Machine-learning estimates, not calculations

formula  symmetry  system  functional  remark  result
Si-I  -  vanadium in an interstitial position paired with Na in an interstitial position  ML-HSE06  shallow levels aren't counted  transition level ε(+1/0) measured down from the CBM 0.22 eV
rutile TiO2  P42/mnm  In on Ti's site next to interstitial H  estimated HSE06  shallow levels aren't counted  transition level ε(0/-1) measured down from the CBM 0.2 eV